Estimated by a model fitted to DFT

Within surrogate r2SCAN+rVV10, Zr2Ni(110) (I4/mcm) grown on BaI2(001) (Pnma) (remark: this method failed a lab check: work of separation) is found to have a W_sep of 1.03 J m⁻².
Ca(100) (Fm-3m) grown on SrZnF4(001) (I41/a) was studied in surrogate r2SCAN+rVV10 (remark: this method failed a lab check: work of separation), where its W_sep equals 2.12 J m⁻².
Within surrogate r2SCAN+rVV10, MoB2(01-12) (R-3m) grown on Tb(0001) (P63/mmc) is found to have a W_sep of 3.9 J m⁻².
Ti5Si3(10-10) (P63/mcm) grown on K(100) (Im-3m) was studied in surrogate r2SCAN+rVV10, where its W_sep equals 1.01 J m⁻².
Within surrogate r2SCAN+rVV10, TiTe2(0001) (P-3m1) grown on RuAl2(111) (Fddd) (remark: this method failed a lab check: work of separation) is found to have a W_sep of 0.92 J m⁻².
GdAlO3(001) (Pnma) grown on HfO2(001) (P42/nmc) was studied in surrogate r2SCAN+rVV10, where its W_sep equals 1.79 J m⁻².
Within surrogate r2SCAN+rVV10, Rh(111) (Fm-3m) grown on BeSe(111)A (F-43m) (remark: this method failed a lab check: work of separation) is found to have a W_sep of 1.93 J m⁻².
Within surrogate r2SCAN+rVV10, PdCu3(110) (Pm-3m) grown on LaAlO3(10-11) (R-3c) (remark: this method failed a lab check: work of separation) is found to have a W_sep of 1.11 J m⁻².
the Sr(001)–CeO2(110) interface was studied in surrogate r2SCAN+rVV10 (remark: this method failed a lab check: a work of adhesion's change between two substrates), where its W_sep equals 2.15 J m⁻².
SrSnO3(001) (Pnma) grown on Na2S(110) (Fm-3m) was studied in surrogate r2SCAN+rVV10, where its W_sep equals 0.93 J m⁻².
CoAl(110) (Pm-3m) grown on LaCd(111) (Pm-3m) was studied in surrogate r2SCAN+rVV10, where its W_sep equals 2.35 J m⁻².
Within surrogate r2SCAN+rVV10, the Na(110)–NbB(111) interface (remark: this method has passed no lab check, and failed one on pairs that react) is found to have a W_sep of 1.32 J m⁻².
MnS(100) (Fm-3m) grown on Ca2ZnN2(001) (I4/mmm) was studied in surrogate r2SCAN+rVV10, where its W_sep equals 1.42 J m⁻².
Within surrogate r2SCAN+rVV10, I4/mcm Mo5Si3(100) on I4/mmm Ba2ZrS4(001) (remark: this method failed a lab check: work of separation) is found to have a W_sep of 1.77 J m⁻².
Pt(100) (Fm-3m) grown on LaCuO2(01-12) (R-3m) was studied in surrogate r2SCAN+rVV10 (remark: this method failed a lab check: work of separation), where its W_sep equals 1.63 J m⁻².
Within surrogate r2SCAN+rVV10, the Cd(0001)–WO2(100) interface (remark: this method has passed no lab check, and failed one on pairs that react) is found to have a W_sep of 0.77 J m⁻².
P63/m Nb3Te4(10-10) on Fd-3m C(100) was studied in surrogate r2SCAN+rVV10 (remark: this method failed a lab check: work of separation), where its W_sep equals 1.8 J m⁻².
Ta4N5(001) (I4/m) grown on NiS(10-11) (R3m) was studied in surrogate r2SCAN+rVV10, where its W_sep equals 1.64 J m⁻².
Within surrogate r2SCAN+rVV10, CuAu(101) (P4/mmm) grown on Be(10-10) (P63/mmc) is found to have a W_sep of 3.17 J m⁻².
P63/mmc Pt2B(0001) on Fd-3m LaRu2(110) was studied in surrogate r2SCAN+rVV10, where its W_sep equals 3.66 J m⁻².
Pm-3n V3Sb(110) on Pm-3m YAg(100) was studied in surrogate r2SCAN+rVV10, where its W_sep equals 3.26 J m⁻².
Within surrogate r2SCAN+rVV10, TaB(010) (Cmcm) grown on Ta2B(001) (I4/mcm) is found to have a W_sep of 5.54 J m⁻².
NbB(111) (Cmcm) grown on NbTe4(111) (P4/mcc) was studied in surrogate r2SCAN+rVV10, where its W_sep equals 2.06 J m⁻².
Within surrogate r2SCAN+rVV10, Ti3Se4(10-10) (P63/m) grown on InGaAs2(100) (P-4m2) [zincblende (110)] (remark: this method failed a lab check: work of separation) is found to have a W_sep of 0.96 J m⁻².
AlSb(100) (F-43m) grown on AgCl(100) (Fm-3m) was studied in surrogate r2SCAN+rVV10, where its W_sep equals 1.06 J m⁻².
Within surrogate r2SCAN+rVV10, ZrTe(10-11) (P-6m2) grown on DyCl3(021) (Cmcm) (remark: this method failed a lab check: work of separation) is found to have a W_sep of 0.99 J m⁻².
Cd(0001) on Y2Si2O7(110) (thortveitite structure) was studied in surrogate r2SCAN+rVV10 (remark: this method failed a lab check: a work of adhesion's change between two substrates), where its W_sep equals 0.56 J m⁻².
Within surrogate r2SCAN+rVV10, Ta2N(10-10) (P-31m) grown on Sb(0001) (R-3m) is found to have a W_sep of 1.82 J m⁻².
Within surrogate r2SCAN+rVV10, HgIn(01-12) (R-3m) grown on Ba2PCl(10-14) (R-3m) (remark: this method failed a lab check: work of separation) is found to have a W_sep of 0.95 J m⁻².
I4/mcm CsN3(112) on P42/mnm FeGa3(101) was studied in surrogate r2SCAN+rVV10, where its W_sep equals 0.7 J m⁻².
Within surrogate r2SCAN+rVV10, AcH2(111) (Fm-3m) grown on MoSi2(110) (I4/mmm) is found to have a W_sep of 2.05 J m⁻².
Within surrogate r2SCAN+rVV10, R-3c Ga2O3(0001) on P63/mmc SrAgP(0001) is found to have a W_sep of 1.64 J m⁻².